Q: What does ML-r²SCAN+rVV10 with HSE06 band edges give for fluorine incorporated on the sulfur sublattice (F_S) in Ag2SnTeS2 [No. 44] (at the allowed chemical potentials that minimize its formation energy) (remark: further charges may be stable)?
A: The charge-state +1 formation energy (EF at the VB maximum) is 0.6 eV.

Q: What does ML-r²SCAN with HSE06 band edges give for silicon incorporated on the indium sublattice (Si_In) in In2S3 [No. 141] (at the allowed chemical potentials that minimize its formation energy) (remark: further charges may be stable)?
A: The charge-state +1 formation energy (EF at the VB maximum) is -1.0 eV.

Task: estimate the ML-r²SCAN+rVV10 with HSE06 band edges result for arsenic incorporated on the selenium sublattice (As_Se) in BiInSeS2 [No. 11] (at the allowed chemical potentials that minimize its formation energy) (remark: further charges may be stable).
Answer: charge-state +1 formation energy (EF at the VB maximum) 0.5 eV

Q: What does ML-r²SCAN with HSE06 band edges give for phosphorus incorporated on the sulfur sublattice (P_S) in Sc2S3 [No. 60] (at the allowed chemical potentials that minimize its formation energy) (remark: further charges may be stable)?
A: The charge-state +1 formation energy (EF at the VB maximum) is 1.1 eV.

Q: What does ML-r²SCAN+rVV10 with HSE06 band edges give for interstitial H in Li2SnGeS4 [I-42m] (in the growth that favours it most) (remark: further charges may be stable)?
A: The charge-state +1 formation energy (EF at the VB maximum) is 0.3 eV.

Q: What does ML-r²SCAN with HSE06 band edges give for a silicon vacancy defect (v_Si) in CaSiO3 [No. 166] (at the allowed chemical potentials that minimize its formation energy) (remark: further charges may be stable)?
A: The charge-state +1 formation energy (EF at the VB maximum) is 4.5 eV.

Task: estimate the ML-r²SCAN+rVV10 with HSE06 band edges result for Sn on In's site in LiInSe2 [Pna21] (in the growth that favours it most) (remark: further charges may be stable).
Answer: charge-state +1 formation energy (EF at the VB maximum) -1.2 eV

Q: What does ML-r²SCAN with HSE06 band edges give for an interstitial hydrogen atom (H_i) in Sr2In2O5 [No. 46] (at the allowed chemical potentials that minimize its formation energy) (remark: further charges may be stable)?
A: The charge-state +1 formation energy (EF at the VB maximum) is -1.0 eV.

Q: What does ML-r²SCAN with HSE06 band edges give for oxygen incorporated on the nitrogen sublattice (O_N) in c-BN (at the allowed chemical potentials that minimize its formation energy) (remark: further charges may be stable)?
A: The charge-state +1 formation energy (EF at the VB maximum) is -1.3 eV.

Task: estimate the ML-r²SCAN with HSE06 band edges result for nitrogen incorporated on the oxygen sublattice (N_O) in GaInO3 [No. 155] (at the allowed chemical potentials that minimize its formation energy) (remark: further charges may be stable).
Answer: charge-state +1 formation energy (EF at the VB maximum) 1.6 eV

Task: estimate the ML-r²SCAN with HSE06 band edges result for C on O's site in Ba2Ca(BO3)2 [C2/m] (in the growth that favours it most) (remark: further charges may be stable).
Answer: charge-state +1 formation energy (EF at the VB maximum) 1.4 eV

Task: estimate the ML-r²SCAN with HSE06 band edges result for an oxygen vacancy defect (v_O) in Lu3GaO6 [No. 36] (at the allowed chemical potentials that minimize its formation energy) (remark: further charges may be stable).
Answer: charge-state +1 formation energy (EF at the VB maximum) -1.1 eV